Machine-learning estimates for possibly hypothetical materials (not simulated directly).

Task: estimate the ML-r2SCAN with HSE06 band edges result for TaAl3 in contact with 6H-SiC(000-1) (remark: this method failed a lab check).
Answer: Schottky barrier to the conduction band 2.0 eV

Task: estimate the ML-r2SCAN with HSE06 band edges result for Mg2Y in contact with SiGe(001) (remark: this method failed a lab check).
Answer: Schottky barrier to the conduction band 0.3 eV

Q: What does ML-r2SCAN with HSE06 band edges give for TaB in contact with Si(001) (remark: this method failed a lab check)?
A: The Schottky barrier to the conduction band is 0.5 eV.

Q: What does ML-r2SCAN with HSE06 band edges give for V3Ir in contact with AlN(0001) (remark: this method failed a lab check)?
A: The Schottky barrier to the conduction band is 2.6 eV.

Q: What does ML-r2SCAN with HSE06 band edges give for Yb3Ge5 in contact with diamond(111) (remark: this method failed a lab check)?
A: The Schottky barrier to the conduction band is 4.2 eV.

Q: What does ML-r2SCAN with HSE06 band edges give for TiNiGa on GaN(10-10) (remark: this method failed a lab check)?
A: The Schottky barrier to the conduction band is 0.8 eV.

Task: estimate the ML-r2SCAN with HSE06 band edges result for Hf2Si in contact with H-terminated diamond(001) (remark: this method failed a lab check).
Answer: Schottky barrier to the conduction band 4.7 eV

Task: estimate the ML-r2SCAN with HSE06 band edges result for Ti3Ga on ZnS(110) (remark: this method failed a lab check).
Answer: Schottky barrier to the conduction band 1.0 eV

Task: estimate the ML-r2SCAN with HSE06 band edges result for Ni2B in contact with H-terminated diamond(110) (remark: this method failed a lab check).
Answer: Schottky barrier to the conduction band 4.9 eV

Q: What does ML-r2SCAN with HSE06 band edges give for Zr3Cu4Si2 on GaN(000-1) (remark: this method failed a lab check)?
A: The Schottky barrier to the conduction band is 0.8 eV.

Q: What does ML-r2SCAN with HSE06 band edges give for Nb3Ir in contact with InAlAs2(001) (remark: this method failed a lab check)?
A: The Schottky barrier to the conduction band is 0.6 eV.

Task: estimate the ML-r2SCAN with HSE06 band edges result for PdCu3 in contact with H-terminated diamond(111) (remark: this method failed a lab check).
Answer: Schottky barrier to the conduction band 4.7 eV

Task: estimate the ML-r2SCAN with HSE06 band edges result for ZrVSi in contact with GaN(10-10) (remark: this method failed a lab check).
Answer: Schottky barrier to the conduction band 0.9 eV

Q: What does ML-r2SCAN with HSE06 band edges give for CrB2 in contact with BP(001) (remark: this method failed a lab check)?
A: The Schottky barrier to the conduction band is 1.2 eV.

Task: estimate the ML-r2SCAN with HSE06 band edges result for Rh2Sn in contact with H-terminated diamond(001) (remark: this method failed a lab check).
Answer: Schottky barrier to the conduction band 4.9 eV

Task: estimate the ML-r2SCAN with HSE06 band edges result for WN in contact with Ge(111) (remark: this method failed a lab check).
Answer: Schottky barrier to the conduction band 0.5 eV